These calculated values have been blurred a little, so none is exact.

For C incorporated on the As sublattice at the In₀.₅Al₀.₅As-on-In₀.₅Ga₀.₅As(001) interface (1.44·10¹⁴ at./cm²), the partition energy (inside In0.5Al0.5As less inside In0.5Ga0.5As) expected from approximate HSE06 is -0.19 eV.
The partition energy (inside Ge less inside Si) obtained with approximate r2SCAN for interstitial Br at the Ge/Si(111) interface (1.95·10¹⁴ at./cm²) (remark: another sort of site lies lower) is about -0.5 eV.
The approximate HSE06 functional places the partition energy (inside Al0.25Ga0.75As less inside GaAs) for In in place of Al or Ga at the interface of Al0.25Ga0.75As on GaAs(001) (1.56×10¹⁴ per cm²) at -0.09 eV.
In the approximate HSE06 description of Ga- or In-site Cd at the In₀.₅Ga₀.₅P-on-GaAs(001) interface (1.56·10¹⁴ at./cm²), the partition energy (inside In0.5Ga0.5P less inside GaAs) is about 0.13 eV.
For reference, the approximate r2SCAN partition energy (inside In0.5Al0.5As less inside InP) for F as an interstitial at the interface of In0.5Al0.5As on InP(001) (1.43×10¹⁴ per cm²) is -0.56 eV.
For the fluorine interstitial defect at the interface formed by GaAs on the (110) face of germanium (1.46·10¹⁴ at./cm²), we find the approximate HSE06 partition energy (inside GaAs less inside Ge) to be -0.13 eV.
As for Ga- or In-site Al at the In₀.₂₅Ga₀.₇₅As-on-GaAs(001) interface (1.56·10¹⁴ at./cm²), the partition energy (inside In0.25Ga0.75As less inside GaAs) with approximate HSE06 comes out at 0.05 eV.
Density functional theory with approximate r2SCAN puts the partition energy (inside AlAs less inside GaAs) for Zn in place of Al or Ga at the interface of AlAs on GaAs(001) (1.56×10¹⁴ per cm²) at 0.25 eV.
Within the approximate HSE06 approximation, the partition energy (inside Al0.25Ga0.75As less inside GaAs) for Cu_i at the Al₀.₂₅Ga₀.₇₅As/GaAs(001) heterointerface (1.56·10¹⁴ at./cm²) takes the value -0.1 eV.
This section concerns Be_Ge or Be_Si at the Si₀.₅Ge₀.₅/Ge(001) heterointerface (1.55·10¹⁴ at./cm²) (remark: the alloy is an ordered stand-in), whose partition energy (inside Si0.5Ge0.5 less inside Ge) in approximate HSE06 is 0.61 eV.
If approximate HSE06 is used for substitutional Si on the Al, Ga or In site at the In₀.₅Al₀.₅As/In₀.₅Ga₀.₅As(001) heterointerface (1.44·10¹⁴ at./cm²), the resulting partition energy (inside In0.5Al0.5As less inside In0.5Ga0.5As) is about 0.23 eV.
For the hydrogen interstitial defect at the interface formed by Si₀.₇₅Ge₀.₂₅ on the (110) face of silicon (1.19·10¹⁴ at./cm²) (remark: the alloy is an ordered stand-in), the partition energy (inside Si0.75Ge0.25 less inside Si) expected from approximate HSE06 is 0.04 eV.
The entry for the hydrogen interstitial defect at the interface formed by Si₀.₇₅Ge₀.₂₅ on the (001) face of silicon (1.69·10¹⁴ at./cm²) (remark: the alloy is an ordered stand-in) records the approximate HSE06 partition energy (inside Si0.75Ge0.25 less inside Si) as -0.1 eV.
Result for O in an interfacial interstitial site of the Ge-on-Si₀.₂₅Ge₀.₇₅(001) heterostructure (1.59·10¹⁴ at./cm²) (remark: the alloy is an ordered stand-in), approximate HSE06 level, partition energy (inside Ge less inside Si0.25Ge0.75): about 1.74 eV.
